Estimated by a model fitted to DFT

With surrogate r²SCAN+rVV10, we obtain for Fm-3m Pb(100) on Fd-3m TiW(100) [bcc (100)] a work of interfacial separation of 2.3 J/m^2.
Calculations on a ScAs(100)/Zr3Ge(100) stack with surrogate r²SCAN+rVV10 yield a work of interfacial separation of 2.2 J/m^2.